Machine-learning estimates, not calculations

At the ML-estimated r2SCAN+rVV10 level, Fm-3m InTe(111) on Pa-3 PdSb2(111) shows a work of separation per unit area of 1.77 J m-2. According to ML-estimated r2SCAN+rVV10, Co(0001) on GeO2(100) (rutile structure) (remark: this method failed a lab check: a work of adhesion's change between two substrates) has an interface separation energy of 1.35 J m-2. At the ML-estimated r2SCAN+rVV10 level, Pnnm CrB4(101) on Pm-3m HoRh(100) shows a work of separation per unit area of 4.08 J m-2. At the ML-estimated r2SCAN+rVV10 level, Fd-3m YPt2(110) on Pnma YAlO3(001) (remark: this method failed a lab check: work of separation) shows a work of separation per unit area of 2.1 J m-2.